# Neural-network predictions for possibly hypothetical materials

At the ML-r²SCAN level, tetragonal Ba2Ag3ZnSn4 (No. 115) shows a predicted E_g of 0.00 eV.
According to ML-r2SCAN+rVV10 with HSE06 band edges, a S vacancy defect (v_S) in hexagonal Te2S (No. 186) (optimal growth conditions for forming the defect) (remark: further charges may be stable) has a ΔH_f (E_F = E_VBM + E_g/2) of 0.36 eV.
At the ML-r²SCAN level, RbGaO2 (C2/m) shows an optical dielectric constant calculated with r2SCAN of 2.88.
According to ML-r2SCAN+rVV10, Si-H-Al glass (44 at.% H and 6 at.% Al, balance Si, 2.089 g/cm3) (remark: a learned potential made the glass) has a Young's modulus E of 76 GPa.
At the ML-r2SCAN+rVV10 level, cubic Sr3SnO(100) deposited on orthorhombic CrSBr(001) (remark: this method failed a lab check) shows a work of interfacial separation of 1.17 J/m².
According to ML-r2SCAN+rVV10 with HSE06 band edges, a ζ-Fe2N-type W2C(010) contact to tetragonal WO3(001) (remark: this method failed a lab check) has an electron Schottky barrier of -0.86 eV.
At the ML-r2SCAN+rVV10 level, Y4RuTe3 (P2/c) shows a ΔE_f of -1.26 eV atom⁻¹.
At the ML-r²SCAN level, the (201) surface of CO2 (P42/mnm) shows an E_vac − E_VBM of 9.21 eV.
According to ML-r²SCAN, non-crystalline Ni-Mg-Si (27 at.% Mg and 12 at.% Si, balance Ni) (remark: a learned potential made the glass) has a formation energy E_f of -0.22 eV atom⁻¹.
According to ML-r²SCAN, Ca2Cu2AsP (P-6m2) has a bulk modulus B of 75 GPa.
At the ML-r²SCAN level, tetragonal HfAlBa2Ir2Zn2 (No. 115) shows a plasma energy of 3.41 eV.
According to ML-r2SCAN+rVV10 with HSE06 band edges, cubic SrS(100) on a cubic GaAs(111)B substrate has a band offset VBM(SrS) − VBM(GaAs) of -1.77 eV.
According to ML-r2SCAN+rVV10, amorphous Ge43S25Sb32 (remark: a learned potential made the glass) has a mass density (ρ) of 4.92 g cm⁻³.
According to ML-r2SCAN+rVV10, 1L HfSe2/PdTe2 has an unrelaxed work of separation W_sep of 0.26 J/m².
According to ML-r²SCAN, non-crystalline Ta-Ni (33 at.% Ni, balance Ta) (remark: a learned potential made the glass) has a mass density (ρ) of 14.92 g cm⁻³.
According to ML-r²SCAN, the (10-1) surface of Na3NpPu2Se6 (C2/m) has a γ_surf of 0.42 J/m².